Machine-learning estimates, not calculations

| Crystal | Case | Theory | Remark | (−1/−2) level relative to the valence band maximum [eV] |
|---|---|---|---|---|
| α-quartz SiO$_2$ | substitutional Sn impurity at the Si site adjacent to interstitial vanadium | ML-predicted HSE | shallow levels aren't counted | 7.74 |